These calculated values have been blurred a little, so none is exact

formula & symmetry & system & method & binding energy associated with Y_Hf(0) + H_i(+1) → Y_Hf–H_i(+1) [eV] \\
\hline
HfO2 & Pca21 & nearest-neighbor pair of a H atom at an interstitial site and an Y_Hf substitution & approximate HSE06 & -0.27 \\